Calculated results with some random noise added

With approximate HSE06, we obtain for Si on Hf's site next to Sr on Hf's site in HfZrO4 (space group Pc) (an ordered alloy) (remark: the host may rearrange around Si_Hf–Sr_Hf(0); the host may rearrange around Sr_Hf(+2)) a binding energy Eb (Fermi level at the host's own trapped hole's level, energy cost of separating the pair) of 0.54 eV.
With approximate HSE06, we obtain for a pair made of interstitial N and interstitial H in 4H-SiC (remark: N_i can rearrange into a lower defect) a binding energy Eb (neutral defects, energy cost of separating the pair) of 3.75 eV.